Surrogate-model predictions

ML-r2SCAN+rVV10 run on magnesium molybdate (110) (C2/m) covered by calcium magnesium nitride (10-11) (P-3m1) finished: work of separation = 0.94 J/m²
ML-r2SCAN+rVV10 run on TmIn₃ (111) (Pm-3m) covered by LaCu₂ (10-11) (P6/mmm) finished: work of separation = 2.01 J/m²
ML-r2SCAN+rVV10 run on V₃S (101) (I-42m) covered by LaZn₅ (11-21) (P6/mmm) finished: work of separation = 2.97 J/m²
ML-r2SCAN+rVV10 run on interface between indium (101) and B-terminated aluminium diboride-structured zirconium diboride (0001) (remark: this method has passed no lab check, and failed one on pairs that react) finished: work of separation = 2.45 J/m²